Neural-network predictions for possibly hypothetical materials (not simulated directly).

ML-r2SCAN+rVV10 run on tetragonal Sr8Sb5S [I-4] finished: product of resistivity and electron mean free path along the most favourable axis = 52 ×10⁻¹⁶ Ω m²
ML-DFT-r2SCAN run on orthorhombic MgPt2PrO6 [Cmmm] finished: product of resistivity and electron mean free path along the most favourable axis = 17 ×10⁻¹⁶ Ω m²
ML-DFT-r2SCAN run on Ca6YSc [P4/mmm] finished: product of resistivity and electron mean free path along the most favourable axis = 29 ×10⁻¹⁶ Ω m²
ML-DFT-r2SCAN run on Y2Pd3ZnGe4 [P-4m2] finished: product of resistivity and electron mean free path along the most favourable axis = 14 ×10⁻¹⁶ Ω m²
ML-DFT-r2SCAN run on BaV5Si12 [C2/m] finished: product of resistivity and electron mean free path along the most favourable axis = 28 ×10⁻¹⁶ Ω m²
ML-DFT-r2SCAN run on rhombohedral Ca2Rh3Ge [R-3m] finished: product of resistivity and electron mean free path along the most favourable axis = 12 ×10⁻¹⁶ Ω m²
ML-DFT-r2SCAN run on orthorhombic AgGa [Pmmn] finished: product of resistivity and electron mean free path along the most favourable axis = 11 ×10⁻¹⁶ Ω m²
ML-DFT-r2SCAN run on orthorhombic Ga5Cu3Ni3Ag5Sn4 [Cmc21] finished: product of resistivity and electron mean free path along the most favourable axis = 12 ×10⁻¹⁶ Ω m²
ML-r2SCAN+rVV10 run on BaIrSnBi [Cmcm] finished: product of resistivity and electron mean free path along the most favourable axis = 16 ×10⁻¹⁶ Ω m²
ML-DFT-r2SCAN run on Ba2RhIr2 [Immm] finished: product of resistivity and electron mean free path along the most favourable axis = 9 ×10⁻¹⁶ Ω m²
ML-DFT-r2SCAN run on orthorhombic LaZrSn [Cmmm] finished: product of resistivity and electron mean free path along the most favourable axis = 22 ×10⁻¹⁶ Ω m²
ML-DFT-r2SCAN run on monoclinic Y2Pd3Ag4 [C2/m] finished: product of resistivity and electron mean free path along the most favourable axis = 14 ×10⁻¹⁶ Ω m²
ML-r2SCAN+rVV10 run on BiSn3 [Ccce] finished: product of resistivity and electron mean free path along the most favourable axis = 10 ×10⁻¹⁶ Ω m²
ML-DFT-r2SCAN run on tetragonal LaTaSn [P4/nmm] finished: product of resistivity and electron mean free path along the most favourable axis = 22 ×10⁻¹⁶ Ω m²
ML-DFT-r2SCAN run on orthorhombic Hf3Nb3CrCoB12N3 [Cmcm] finished: product of resistivity and electron mean free path along the most favourable axis = 18 ×10⁻¹⁶ Ω m²
ML-DFT-r2SCAN run on monoclinic Np2LaScO4 [P2/m] finished: product of resistivity and electron mean free path along the most favourable axis = 21 ×10⁻¹⁶ Ω m²
ML-DFT-r2SCAN run on Yb2BaCu6 [P6/mmm] finished: product of resistivity and electron mean free path along the most favourable axis = 13 ×10⁻¹⁶ Ω m²
ML-DFT-r2SCAN run on GaTi3Zr2 [P4mm] finished: product of resistivity and electron mean free path along the most favourable axis = 14 ×10⁻¹⁶ Ω m²
ML-DFT-r2SCAN run on tetragonal Zr3Pd5B2 [P4/mbm] finished: product of resistivity and electron mean free path along the most favourable axis = 10 ×10⁻¹⁶ Ω m²
ML-DFT-r2SCAN run on triclinic Pd4Cu5Al [P-1] finished: product of resistivity and electron mean free path along the most favourable axis = 10 ×10⁻¹⁶ Ω m²
ML-DFT-r2SCAN run on trigonal Y4Nb10GaFe10 [P-3m1] finished: product of resistivity and electron mean free path along the most favourable axis = 23 ×10⁻¹⁶ Ω m²
ML-DFT-r2SCAN run on BaIn2Ni9 [Amm2] finished: product of resistivity and electron mean free path along the most favourable axis = 15 ×10⁻¹⁶ Ω m²
ML-DFT-r2SCAN run on tetragonal Au2Ga3Al3 [P4/m] finished: product of resistivity and electron mean free path along the most favourable axis = 9 ×10⁻¹⁶ Ω m²
ML-DFT-r2SCAN run on monoclinic La6TeSe2S3 [C2/m] finished: product of resistivity and electron mean free path along the most favourable axis = 23 ×10⁻¹⁶ Ω m²